Quick answer: BaZr0.58Fe0.42O3 has a room-temperature ML-estimated band gap of 2.0 eV.
The reference value for the ML-estimated lattice thermal conductivity of Fe0.76Mn0.24S is 5.3 W/(m K).
Q: What is the ML-estimated Young's modulus of Al0.92Ga0.08N (aluminum gallium nitride)?
A: 340 gigapascals.